Machine-learning estimates, not calculations

ML-r2SCAN+rVV10 gives cubic YMg(110) grown on tetragonal MoO$_2$(001) a work of separation of 2.8 J/m². ML-r2SCAN+rVV10 predicts that I41/amd Mo2N(001) on Pmmn Cu3Al(001) has a work of separation of 2.7 J/m². ML-r2SCAN+rVV10 gives orthorhombic ZrSi(010) grown on hexagonal Pd$_2$Ge(11-21) a work of separation of 2.5 J/m². ML-r2SCAN+rVV10 predicts that tetragonal RbN$_3$(001) grown on rhombohedral GeTe(11-20) has a work of separation of 0.3 J/m². ML-r2SCAN+rVV10 predicts that an Al$_3$Sc(111)/rock salt-type CaO(001) stack (remark: this method failed a lab check: a work of adhesion's change between two substrates) has a work of separation of 0.8 J/m². ML-r2SCAN+rVV10 gives P63/mmc Ti(10-10) on I4/mcm W5Si3(110) a work of separation of 4.8 J/m². ML-r2SCAN+rVV10 gives hexagonal Sr(10-11) grown on tetragonal ZrH$_2$(112) a work of separation of 1.4 J/m². ML-r2SCAN+rVV10 predicts that hexagonal Co(0001) grown on orthorhombic InS(010) (remark: this method failed a lab check: work of separation) has a work of separation of 2.5 J/m². ML-r2SCAN+rVV10 gives cubic TiRu(100) grown on cubic NiAl(110) a work of separation of 3.8 J/m². ML-r2SCAN+rVV10 gives Fm-3m Pt(111) on Pm-3m CsPbF3(110) (remark: this method failed a lab check: work of separation) a work of separation of 0.8 J/m². ML-r2SCAN+rVV10 gives a Ni(001)/wolframite-type MgWO$_4$(−111) stack (remark: this method failed a lab check: a work of adhesion's change between two substrates) a work of separation of 1.3 J/m². ML-r2SCAN+rVV10 predicts that rhombohedral LaSb$_5$O$_{12}$(10-14) grown on rhombohedral RbLaO$_2$(0001) has a work of separation of 0.6 J/m². ML-r2SCAN+rVV10 predicts that Cmcm Hf3AlN(001) on I-4 Ti3Ge(101) has a work of separation of 3.7 J/m². ML-r2SCAN+rVV10 predicts that cubic ZrN(100) grown on fergusonite GdNbO$_4$(110) (remark: this method failed a lab check: work of separation) has a work of separation of 1.4 J/m². ML-r2SCAN+rVV10 gives P63/mmc Pm(0001) on P6/mmm ZrB2(10-11) a work of separation of 2.9 J/m². ML-r2SCAN+rVV10 gives trigonal ZrTe$_2$(0001) grown on hexagonal Zr$_5$Si$_3$(0001) a work of separation of 1.7 J/m². ML-r2SCAN+rVV10 gives P63/mmc AgAlO2(10-10) on P42/mnm GeO2(110) a work of separation of 0.5 J/m². ML-r2SCAN+rVV10 predicts that cubic VN(100) grown on cubic NdB$_6$(111) has a work of separation of 1.4 J/m². ML-r2SCAN+rVV10 predicts that fcc Rh(111) grown on cubic K$_2$PdCl$_6$(100) (remark: this method failed a lab check: work of separation) has a work of separation of 0.5 J/m². ML-r2SCAN+rVV10 predicts that fcc Cu(110) grown on monoclinic SrNb$_2$O$_6$(010) (remark: this method failed a lab check: work of separation) has a work of separation of 1.1 J/m². ML-r2SCAN+rVV10 gives Pm-3m ScPt(111) on F-43m AlP(110) (remark: this method failed a lab check: work of separation) a work of separation of 2 J/m². ML-r2SCAN+rVV10 gives cubic Cs$_2$GeF$_6$(110) grown on rock-salt TbN(100) a work of separation of 0.5 J/m². ML-r2SCAN+rVV10 gives L21 Co$_2$FeAl(110) grown on cubic LaRh$_2$(100) a work of separation of 3.3 J/m². ML-r2SCAN+rVV10 predicts that orthorhombic Ag$_3$Sn(100) grown on CsCl-type PrHg(110) has a work of separation of 1.8 J/m². ML-r2SCAN+rVV10 predicts that hexagonal YCu$_5$(10-10) grown on hexagonal Tc(0001) has a work of separation of 3.4 J/m². ML-r2SCAN+rVV10 predicts that hexagonal Zr(10-10) grown on cubic HfC(100) has a work of separation of 3.3 J/m². ML-r2SCAN+rVV10 gives hexagonal ZrNi$_3$(10-10) grown on orthorhombic YSi(001) a work of separation of 3.3 J/m². ML-r2SCAN+rVV10 gives hexagonal Zr$_5$Ge$_3$(0001) grown on trigonal Ge$_2$As$_2$Te$_5$(0001) (remark: this method failed a lab check: work of separation) a work of separation of 2.5 J/m². ML-r2SCAN+rVV10 predicts that cubic ScPd$_3$(100) grown on orthorhombic Ag$_3$Sn(100) has a work of separation of 2.7 J/m². ML-r2SCAN+rVV10 gives hexagonal LaCu$_2$(10-10) grown on tetragonal Zr$_2$Si(101) a work of separation of 3.2 J/m². ML-r2SCAN+rVV10 gives hexagonal MgB$_2$(10-11) grown on MAX-phase Zr$_2$InN(10-10) a work of separation of 1.7 J/m². ML-r2SCAN+rVV10 gives cubic SnTe(110) grown on tetragonal CuAlS$_2$(110) a work of separation of 0.4 J/m².